Surrogate-model predictions

Hf occupying one Ga site and Co at an interstitial site side by side in zinc-blende GaP was studied in ML-estimated HSE06, where its energy released by the reaction Hf_Ga(+1) + Co_i(-1) → Hf_Ga–Co_i(0) equals 0.67 eV.
Within ML-predicted HSE06, a F interstitial paired with interstitial Na in α-quartz SiO2 is found to have a fixed-charge binding energy for F_i(-1) + Na_i(+1) → F_i–Na_i(0) of 1.41 eV.
The complex formed by vanadium in an interstitial position and a La substitutional on Zn in cubic ZnS was studied in estimated hybrid DFT (HSE06), where its binding energy (La_Zn[+] + vanadiumᵢ[0] ⇌ (La_Zn–vanadiumᵢ)[+], positive means attraction) equals 0.33 eV.
The F interstitial as a nearest neighbour of the Al-on-In substitution in ZB InP was studied in ML-estimated HSE06, where its binding energy with pair and constituents neutral equals 0.28 eV.
A complex of Zr replacing a Ga atom and a N_i interstitial in zinc-blende GaAs [F-43m] was studied in ML-predicted HSE06, where its binding energy (positive if they attract) (Zr_Ga(+1) + N_i(-1) → Zr_Ga–N_i(0)) equals 0.92 eV.
A complex of Sr in place of one Ca atom and Y replacing a Ca atom in fluorite CaF2 was studied in ML-HSE06, where its binding energy (positive if they attract) (Sr_Ca(0) + Y_Ca(+1) → Sr_Ca–Y_Ca(+1)) equals 0.11 eV.
The Mo_C-P_C pair in 4H-SiC [P63mc] was studied in ML-estimated HSE06, where its pair binding energy at total charge 0 equals 0.33 eV.
Li at an interstitial site adjacent to Sr at a site normally held by Hf in polar orthorhombic HfO2 was studied in ML-estimated HSE06, where its binding energy (attraction positive) for Sr_Hf(-2) + Li_i(-1) → Sr_Hf–Li_i(-3) equals 0.25 eV.
An O vacancy beside substitutional Li on the Sn sublattice in rutile SnO2 was studied in ML-HSE06, where its binding energy (positive if they attract) (Li_Sn(-2) + v_O(+2) → Li_Sn–v_O(0)) equals 2.88 eV.
Within ML-estimated HSE06, the C_Mg-Hf_Mg pair in MgO [Fm-3m] is found to have a binding energy with pair and constituents neutral of 2.87 eV.
The Be_Ga-Nb_Ga pair in monoclinic Ga2O3 was studied in estimated HSE06, where its binding energy (positive if they attract) (between neutral defects) equals 3.01 eV.
Within ML-predicted HSE06, Mn replacing a Zn atom paired with Re substituting for Zn in InGaZnO4 [P2/m] (an ordered alloy) is found to have a complex binding energy, Mn_Zn(+1) + Re_Zn(+3) → Mn_Zn–Re_Zn(+4) of -0.19 eV.
The C-on-Al substitution immediately neighbouring a single Lu atom replacing Al in α-Al2O3 was studied in ML-estimated HSE06, where its fixed-charge binding energy for C_Al(-3) + Lu_Al(0) + 2 e⁻ → C_Al–Lu_Al(-5) equals 3.45 eV.
A pair made of O at the N position and a vanadium interstitial in wurtzite gallium nitride [#186] was studied in surrogate HSE, where its binding energy (Fermi level at the conduction band minimum, isolated defects minus complex) equals 0.47 eV.
Interstitial H next to interstitial Mn in silicon was studied in estimated HSE06, where its pair binding energy (H_i(-1) + Mn_i(+1) → H_i–Mn_i(0)) equals 1.9 eV.
Within estimated HSE06, C on Si's site next to La on Ge's site in SiGe, ordered as zinc blende (the real alloy is random) is found to have a defect-pair binding energy for C_Si(0) + La_Ge(+1) → C_Si–La_Ge(+1) of 1.08 eV.